Estimated by a model fitted to DFT

compound, method, remark, separation work [J m⁻²]
KErS₂ (0001)/orthorhombic perovskite BaTiO₃ (100) stack, surrogate r2SCAN+rVV10, -, 0.59
P213 CoSi(110) on Fm-3m NaCl(110), surrogate r2SCAN+rVV10, this method failed a lab check: work of separation, 0.39
Nb (111)/Pt₂Si (101) stack, surrogate r2SCAN+rVV10, -, 4.34
hexagonal MoTe₂ (0001)/GdVO₄ (110) stack, surrogate r2SCAN+rVV10, -, 0.3